Rough figures, taken from calculations and perturbed at random

β-Ga2O3, Zn_Ga-Zn_Ga pair; approximate HSE06; charge-neutral pair binding energy: 0.51 eV